These calculated values have been blurred a little, so none is exact.

As for S substituting for P next to a P monovacancy (S_P–V_P) in zinc-blende GaP (remark: S_P–v_P(-2) can rearrange into a lower defect; S_P–v_P can rearrange into a lower defect; v_P(-3) can rearrange into a lower defect; v_P can rearrange into a lower defect; a lower state of v_P(-3) may be missing), the binding energy E_b (E_F at the CBM, > 0 is attractive) with approximate HSE06 hybrid DFT comes out at about 1.08 eV.
Note on a substitutional N dopant next to a substitutional Si dopant (N_Ge–Si_Ge) in diamond-cubic Ge: (0/-1) CTL above the VBM with approximate r2SCAN meta-GGA is about 0.18 eV.
Evaluating the migration barrier within the (0 0 1) plane for Ge interstitial migration in wurtzite AlN (q=+4) (remark: In r2SCAN a form with the displaced host atom further from the guest, or the host further rearranged, lies up to 0.5 eV below the lowest compact form) with approximate r2SCAN meta-GGA gives 2.3 eV.
This section concerns B substituting for Si next to a Li interstitial defect (B_Si–Liᵢ) in quartz (SiO₂) (P3₂21, trigonal), whose binding energy E_b ((B_Si-Liᵢ)⁰ from B_Si⁻¹ + Liᵢ⁺¹, > 0 is attractive) in approximate HSE06 hybrid DFT is about 1.42 eV.
Result for the Ni–vacancy pair moving on the W sublattice in bcc W, approximate r2SCAN meta-GGA level, vacancy–solute binding energy (positive values indicate attraction): 0.21 eV.
